Q: What does ML-DFT (r2SCAN) give for the (1 0 1) face of Ru<sub>2</sub>MnTcO<sub>8</sub> [Pnn2]?
A: The E<sub>surf</sub> is 1.28 J/m2.

Task: estimate the ML-DFT (r2SCAN) result for the (10-10) face of Pd<sub>2</sub>Sb<sub>3</sub> [P6<sub>3</sub>/mmc].
Answer: E<sub>surf</sub> 0.59 J/m2

Task: estimate the ML-DFT (r2SCAN) result for the (201) surface of Ho3Cu3AlSi2 [Cmc21].
Answer: E<sub>surf</sub> 1.46 J/m2

Task: estimate the ML-DFT (r2SCAN) result for the (10-10) face of BaSrIn<sub>35</sub>Cu<sub>9</sub>Pb<sub>21</sub> [P6<sub>3</sub>/mcm].
Answer: E<sub>surf</sub> 0.41 J/m2

Task: estimate the ML-DFT (r2SCAN) result for the (0 0 1) face of Zr<sub>2</sub>CoNi<sub>6</sub>BiP<sub>4</sub> [P2<sub>1</sub>/m].
Answer: E<sub>surf</sub> 1.04 J/m2

Q: What does ML-r2SCAN+rVV10 give for the (01-12) face of Rb<sub>2</sub>O [P-3m1]?
A: The E<sub>surf</sub> is 0.25 J/m2.

Task: estimate the ML-DFT (r2SCAN) result for the (1 5 1) face of Sr<sub>2</sub>Mn<sub>7</sub>V<sub>3</sub>RuO<sub>21</sub> [Cmmm].
Answer: E<sub>surf</sub> 1.06 J/m2

Q: What does ML-DFT (r2SCAN) give for the (11-21) face of CaZn<sub>3</sub>Au<sub>2</sub> [P6/mmm]?
A: The E<sub>surf</sub> is 0.96 J/m2.

Task: estimate the ML-DFT (r2SCAN) result for the (0 0 1) face of Cu<sub>5</sub>AlSi [C2/m].
Answer: E<sub>surf</sub> 1.32 J/m2

Q: What does ML-DFT (r2SCAN) give for the (1 0 0) face of Pd<sub>2</sub>W [Fmmm]?
A: The E<sub>surf</sub> is 2.36 J/m2.

Q: What does ML-r2SCAN+rVV10 give for the (1 1 2) face of NiCu<sub>2</sub>AlTe<sub>4</sub> [I-42m]?
A: The E<sub>surf</sub> is 0.54 J/m2.

Task: estimate the ML-DFT (r2SCAN) result for the (0 1 0) face of RbNa<sub>4</sub>Dy<sub>2</sub>Tm<sub>6</sub>H<sub>3</sub>O<sub>16</sub> [P-1].
Answer: E<sub>surf</sub> 0.67 J/m2